Estimates, from a fitted model

For each compound: ML-estimated bulk modulus [GPa]; ML-estimated heat conductivity [W/(cm K)]; ML-estimated hardness [gigapascals]; ML-estimated Debye temperature θ_D [K]; ML-estimated shear modulus [GPa]
Cd2Os2S7, 73 0.036 3.93 267 33.3
P4SN6, 88 0.15 11.0 564 56
KPrCr2O8, 53 0.025 3.54 309 20.7
RbDySe2, 39.8 0.021 1.61 220 24.3
LiAs11H12C (Pca21), 14.0 0.014 1.46 200 7.0
ErZn0.05Co0.95O3, 206 0.037 13.3 466 95
Er2Zr4P6C, 120 0.08 8.5 409 77
cubic rubidium hexabromoplatinate (Fm-3m, #225), 13.8 0.0065 0.84 124 7.1
RbZrF5, 27.6 0.014 2.14 257 15.8
Ag0.92K0.08Cl, 37.3 0.0039 0.189 148 7.2
Mo4As9, 158 0.09 7.0 424 95
Sm3BeAl3S10, 67 0.011 4.36 332 32.6
Y0.6Mg0.4, 43.0 0.11 1.40 268 22.5
Yb3S4Se3, 60 0.016 2.78 227 27.4
ErGe0.0501Si1.6199, 94 0.12 6.3 386 59
Al2GaN, 99 0.26 5.2 468 57